Surrogate-model predictions

Pm-3m PrHg(110) on R-3m Ba2NF(10-14)
functional: ML-r²SCAN+rVV10
remark: this method failed a lab check: work of separation
work of interfacial separation: 1.14 J m⁻²

cubic GeTe(100) covered by tetragonal CaHI(001)
functional: ML-r²SCAN+rVV10
work of interfacial separation: 0.27 J m⁻²

rhombohedral CsICl₂(101̄1) covered by hexagonal AlB₂(101̄2)
functional: ML-r²SCAN+rVV10
remark: this method failed a lab check: work of separation
work of interfacial separation: 1.54 J m⁻²

TiO₂(112) (I4₁/amd) covered by hexagonal Ru(0001)
functional: ML-r²SCAN+rVV10
remark: this method failed a lab check: work of separation
work of interfacial separation: 1.19 J m⁻²

La(111) on LaGaO3(120) (orthorhombic perovskite structure)
functional: ML-r²SCAN+rVV10
remark: this method failed a lab check: a work of adhesion's change between two substrates
work of separation (WoS): 2.52 J m⁻²

trigonal Se(101̄0) covered by rhombohedral AlF₃(101̄1)
functional: ML-r²SCAN+rVV10
work of interfacial separation: 0.19 J m⁻²

cubic RbBr(110) covered by trigonal BiPO₄(101̄0)
functional: ML-r²SCAN+rVV10
work of interfacial separation: 0.42 J m⁻²

P-62m Pt2Ge(10-10) on P63/m Ti3Se4(10-10)
functional: ML-r²SCAN+rVV10
work of interfacial separation: 1.93 J m⁻²

cubic BeSe(111)A covered by hexagonal LaSeF(0001)
functional: ML-r²SCAN+rVV10
work of interfacial separation: 1.03 J m⁻²

Fm-3m CoSi2(110) on Pm-3m Ti3AlC(100)
functional: ML-r²SCAN+rVV10
work of interfacial separation: 3.65 J m⁻²

orthorhombic LiC(011) covered by cubic CaTe(100)
functional: ML-r²SCAN+rVV10
work of interfacial separation: 0.48 J m⁻²

tetragonal FePt(100) covered by orthorhombic PtSi(101)
functional: ML-r²SCAN+rVV10
work of interfacial separation: 3.89 J m⁻²

tetragonal CoPt(001) covered by face-centered cubic Ac(100)
functional: ML-r²SCAN+rVV10
work of interfacial separation: 3.15 J m⁻²

tetragonal Ba₂PbO₄(110) covered by hexagonal SrIn₂P₂(0001)
functional: ML-r²SCAN+rVV10
work of interfacial separation: 1.74 J m⁻²

γ-Sr₂GeSe₄(010) covered by face-centered cubic Th(111)
functional: ML-r²SCAN+rVV10
remark: this method failed a lab check: work of separation
work of interfacial separation: 1.9 J m⁻²

rhombohedral SrSn₂As₂(0001) covered by hexagonal Dy(101̄0)
functional: ML-r²SCAN+rVV10
work of interfacial separation: 1.88 J m⁻²